Neural-network predictions

ML-PBEsol with spin–orbit coupling run on Sr6IrPt in #38 finished: resistivity at 300 K = 39.4 μΩ cm
ML-GGA-PBEsol run on Zr17Al13Ni3Ge5 in #12 finished: resistivity at 300 K = 99 μΩ cm
ML-GGA-PBEsol run on InMo3N5 in P-1 finished: resistivity at 300 K = 83 μΩ cm
ML-r²SCAN run on Ca2ScNbNi5B8 in R3m finished: resistivity at 300 K = 36.5 μΩ cm
ML-GGA-PBEsol run on ZrSiIn in P4/nmm finished: resistivity at 300 K = 21.7 μΩ cm
ML-r²SCAN run on LaNi2Si2 in #139 finished: resistivity at 300 K = 25.6 μΩ cm
ML-GGA-PBEsol run on Y2VIrPdPt in P213 finished: resistivity at 300 K = 82 μΩ cm
ML-r²SCAN run on LaNi3 in #71 finished: resistivity at 300 K = 35.4 μΩ cm
ML-r²SCAN run on Mn5Ni8Sn3 in R-3m finished: resistivity at 300 K = 19.7 μΩ cm
ML-r²SCAN run on MgNi3Si2 in #194 finished: resistivity at 300 K = 9.3 μΩ cm
ML-r²SCAN run on La3Zn4Au24O8 in #146 finished: resistivity at 300 K = 50 μΩ cm
ML-GGA-PBEsol run on CaY2ZrAs4 in P2/m finished: resistivity at 300 K = 32.6 μΩ cm
ML-GGA-PBEsol run on Ta5N6 in P63/mcm finished: resistivity at 300 K = 117 μΩ cm
ML-r²SCAN run on Zr3GeC in #63 finished: resistivity at 300 K = 32.2 μΩ cm
ML-PBEsol with spin–orbit coupling run on MgCuIn2 in #63 finished: resistivity at 300 K = 9.9 μΩ cm
ML-r²SCAN run on Sc3Ga2Ge2 in Immm finished: resistivity at 300 K = 41.0 μΩ cm
ML-r²SCAN run on ScAgB2 in #225 finished: resistivity at 300 K = 14.2 μΩ cm
ML-GGA-PBEsol run on Mn2TiSe4 in Cm finished: resistivity at 300 K = 132 μΩ cm
ML-r²SCAN run on Sc6Zn4Co6Bi3 in #162 finished: resistivity at 300 K = 85 μΩ cm
ML-PBEsol with spin–orbit coupling run on NbAu2 in #2 finished: resistivity at 300 K = 24.7 μΩ cm
ML-GGA-PBEsol run on divanadium nitride in #164 finished: resistivity at 300 K = 18.3 μΩ cm
ML-r²SCAN run on NiIrSb2 in P-3m1 finished: resistivity at 300 K = 13.2 μΩ cm
ML-r²SCAN run on CsNbInW3 in Pm-3m finished: resistivity at 300 K = 49 μΩ cm
ML-r²SCAN run on Co3NiSi4 in #229 finished: resistivity at 300 K = 19.1 μΩ cm